# Properties predicted by machine learning for materials that may not exist (not first-principles results)

Calculations on a dilute Ir impurity in hexagonal Hf [No. 194] with ML-r2SCAN yield a heat of solution with respect to the pure elemental solute of -0.38 eV.
With ML-r2SCAN, we obtain for Sr2Ru7O18 [I-43m] an E_form of -1.42 eV/atom.
With ML-r²SCAN+rVV10, we obtain for the TaSe2 homobilayer (remark: this method failed a lab check) a work of separation of 0.359 J m-2.
With ML-r2SCAN, we obtain for La12AgPdAu4S6 [P-1] a Drude plasma energy ħΩ_p of 2.00 eV.
Calculations on the (01-12) face of rhombohedral SrHf2HgB2O9 [No. 148] with ML-r2SCAN yield an ionization potential (IP) of 6.63 eV.
Calculations on orthorhombic barium iridium silicide BaIrSi [No. 62] with ML-r2SCAN yield a bulk modulus of 56 GPa.
Calculations on the (111) face of triclinic Nb3Br2ClO3F6 [No. 2] with ML-r²SCAN+rVV10 yield a surface energy per unit area of 0.18 J m-2.
With ML-HSE06 on a learned potential's paths, we obtain for migration of the potassium vacancy in tetragonal K2HgGeS4 [No. 121] (ion charge: 1, path: the easiest) a diffusion energy barrier of 0.54 eV.
Calculations on the Ba0.5Ca0.5HfO3/Y0.5Bi0.5ScO3 heterojunction on a (001) NdScO3 substrate with an ML model of a dielectric-dependent hybrid+SOC (remark: this method failed a lab check) yield a VBO (first layer − the second layer) of -1.47 eV.
With ML-r²SCAN+rVV10, we obtain for the (001) face of orthorhombic lithium niobium chloride LiNb6Cl19 [No. 51] an ionization potential (IP) of 5.72 eV.
With ML-r2SCAN, we obtain for orthorhombic Ta2NbMoAl4 intermetallic [No. 38] a bulk modulus of 173 GPa.
With ML-r²SCAN+rVV10, we obtain for orthorhombic ruthenium tantalum oxide RuTaO5 [No. 63] an E_form of -2.02 eV/atom.
With ML-r2SCAN, we obtain for hexagonal sodium palladium iridium oxide Na4PdIrO6 [No. 194] an electron effective mass m* of 8.2 mₑ.
With ML-r2SCAN, we obtain for a dilute Hf impurity in tetragonal In [No. 139] a heat of solution with respect to the pure elemental solute of 0.12 eV.
With ML-DD-RSH-CAM, we obtain for nitrogen substituting for oxygen (N_O) in trigonal InSiO3 [No. 162] (remark: further charges may be stable) a charge-state transition level (1-/0) referenced to the VBM of 3.04 eV.
With ML-r²SCAN with HSE06 band edges, we obtain for IrTe2 on AlN(000-1) (remark: this method failed a lab check) a Schottky barrier Φ_n of 3.64 eV.